Estimated by a model fitted to DFT

{"formula": "cubic TmTl(100) covered by orthorhombic Ni3B(001)", "xc": "ML-r2SCAN+rVV10", "work of separation [J/m²]": 3.97}
{"formula": "R-3m Ti8C5(01-12) on I-4 Cu2ZnGeTe4(100)", "xc": "ML-r2SCAN+rVV10", "remark": "this method failed a lab check: work of separation", "work of separation [J/m²]": 1.73}
{"formula": "cubic LaMg(100) covered by orthorhombic LaRh(111)", "xc": "ML-r2SCAN+rVV10", "work of separation [J/m²]": 1.96}
{"formula": "tetragonal Ti2N(110) covered by hexagonal AlB2(10-11)", "xc": "ML-r2SCAN+rVV10", "work of separation [J/m²]": 3.69}